{"formula": "rhombohedral BiAlO3", "sg": "R3c", "case": "tin substitutional on bismuth (Sn_{Bi}), in the growth that favours it most", "xc": "ML-r²SCAN with HSE06 band edges", "remark": "further charges may be stable", "formation energy with the Fermi level at midgap [eV]": 1.83}
{"formula": "AgCd2InS4", "sg": "I-42m", "case": "N on S's site, in the growth that favours it most", "xc": "ML-r²SCAN+rVV10 with HSE06 band edges", "remark": "further charges may be stable", "formation energy with the Fermi level at midgap [eV]": 3.90}
{"formula": "tetragonal CuAlGeSe4", "sg": "I-4", "case": "copper vacancy (V_{Cu}), in the growth that favours it most", "xc": "ML-r²SCAN+rVV10 with HSE06 band edges", "remark": "further charges may be stable", "formation energy with the Fermi level at midgap [eV]": -0.04}
{"formula": "HgMgS2", "sg": "Pmc21", "case": "Mg vacancy, in the growth that favours it most", "xc": "ML-r²SCAN with HSE06 band edges", "remark": "further charges may be stable", "formation energy with the Fermi level at midgap [eV]": 1.88}
{"formula": "tetragonal Cd2TeSe", "sg": "P-4m2", "case": "gallium substitutional on selenium (Ga_{Se})", "xc": "an ML model of the study of a defect (r²SCAN+rVV10, against HSE06's band edges, with one trapped carrier's self-interaction removed)", "remark": "further charges may be stable", "defect formation energy E_f (E_F at midgap, most favorable chemical potentials) [eV]": 1.90}
{"formula": "tetragonal CdGa2Al2SiSb6", "sg": "I-42d", "case": "hydrogen interstitial defect (H_{i})", "xc": "an ML model of the study of a defect (r²SCAN+rVV10, against HSE06's band edges)", "remark": "further charges may be stable", "defect formation energy E_f (E_F at midgap, most favorable chemical potentials) [eV]": 1.59}
{"formula": "monoclinic AgSi2P3", "sg": "Cc", "case": "strontium interstitial defect (Sr_{i})", "xc": "an ML model of the study of a defect (r²SCAN, against HSE06's band edges)", "remark": "further charges may be stable", "defect formation energy E_f (E_F at midgap, most favorable chemical potentials) [eV]": 4.30}
{"formula": "rhombohedral CaSn4(AsO4)6", "sg": "R-3", "case": "oxygen vacancy (V_{O}), in the growth that favours it most", "xc": "ML-r²SCAN with HSE06 band edges", "remark": "further charges may be stable", "formation energy with the Fermi level at midgap [eV]": 0.98}
{"formula": "hexagonal ZnTe", "sg": "P6_3mc", "case": "antimony substitutional on tellurium (Sb_{Te}), in the growth that favours it most", "xc": "ML-r²SCAN+rVV10 with HSE06 band edges", "remark": "further charges may be stable", "formation energy with the Fermi level at midgap [eV]": 0.08}
{"formula": "cubic ZnS", "sg": "Fm-3m", "case": "molybdenum substitutional on zinc (Mo_{Zn}), in the growth that favours it most", "xc": "ML-r²SCAN with HSE06 band edges", "remark": "further charges may be stable", "formation energy with the Fermi level at midgap [eV]": 0.27}
{"formula": "monoclinic Y2MgSiO6", "sg": "P2_1/c", "case": "hydrogen interstitial defect (H_{i})", "xc": "an ML model of the study of a defect (r²SCAN, against HSE06's band edges, with one trapped carrier's self-interaction removed)", "remark": "further charges may be stable", "defect formation energy E_f (E_F at midgap, most favorable chemical potentials) [eV]": 2.05}
{"formula": "monoclinic Ga2Te3", "sg": "C2/m", "case": "gallium antisite on the tellurium site (Ga_{Te}), in the growth that favours it most", "xc": "ML-r²SCAN+rVV10 with HSE06 band edges", "remark": "further charges may be stable", "formation energy with the Fermi level at midgap [eV]": 1.83}